Predictions of a model fitted to DFT for known or invented materials.

Task: estimate the ML-DFT-r2SCAN result for Li₃AgGa₃ in No. 12.
Answer: volume-normalized absorption cross section of a small nanosphere in water (400–700 nm) 16.3 μm²/μm³

Q: What does ML-DFT-r2SCAN give for La3Ag4Mg2 in C2/m?
A: The volume-normalized absorption cross section of a small nanosphere in water (400–700 nm) is 30.3 μm²/μm³.

Task: estimate the ML-DFT-r2SCAN result for Ta6Ni6Sn3C5 in Pnma.
Answer: volume-normalized absorption cross section of a small nanosphere in water (400–700 nm) 13.2 μm²/μm³

Task: estimate the ML-DFT-r2SCAN result for Zr₁₀Ga₃FeCoSn₄ in No. 11.
Answer: volume-normalized absorption cross section of a small nanosphere in water (400–700 nm) 13.9 μm²/μm³

Task: estimate the ML-DFT-r2SCAN result for Mg29ZnGa9Sn6Au2 in R3m.
Answer: volume-normalized absorption cross section of a small nanosphere in water (400–700 nm) 9.0 μm²/μm³

Q: What does ML-DFT-r2SCAN give for Ba₄MnNb₃O₁₂ in No. 229?
A: The volume-normalized absorption cross section of a small nanosphere in water (400–700 nm) is 1.71 μm²/μm³.

Task: estimate the ML-DFT-r2SCAN result for Hf3ZrAl8 in I213.
Answer: volume-normalized absorption cross section of a small nanosphere in water (400–700 nm) 11.4 μm²/μm³

Task: estimate the ML-DFT-r2SCAN result for Hf₂AuAl in No. 38.
Answer: volume-normalized absorption cross section of a small nanosphere in water (400–700 nm) 18.5 μm²/μm³